Surrogate-model predictions

Crystal; Functional; Work of separation [J/m²]
TiSi₂ (001) [Cmcm]/fcc Rh (100) junction; ML-estimated r2SCAN+rVV10; 5.1
rhombohedral Ni₃Se₂ (011̄2)/cubic ScB₁₂ (110) junction; ML-estimated r2SCAN+rVV10; 1.6